| compound | symmetry | method | result |
|---|---|---|---|
| monoclinic MnCoP4O12 | C2/c | ML-r2SCAN+U and HSE06 | electronic polarisability 17.6 Å³ per formula unit |
| MgBe2SnTe4 | P21 | ML-r2SCAN + spin-orbit coupling | conduction spin splitting 6.9 meV |
| orthorhombic Ba2AgZnAl4 | Amm2 | ML-r2SCAN | interband ε2 (3 eV) 13.8 |
| tetragonal Y4Ga9Co3Ge11 | I-4m2 | ML-r2SCAN | density 6.54 g/cm³ |
| Ba5Ca4Hg6P10 | P-1 | ML-r2SCAN | elastic constant (C13) 28 GPa |
| Ir6Al | C2/m | ML-r2SCAN | largest atomic moment 0.291 μB |
| orthorhombic YPtRh | Pnma | ML-r2SCAN | cohesive energy with spin-orbit coupling 5.77 eV/atom |
| orthorhombic LaFeSi2 (001) | Cmcm | ML-r2SCAN | tensile surface stress averaged over directions 1.03 N/m |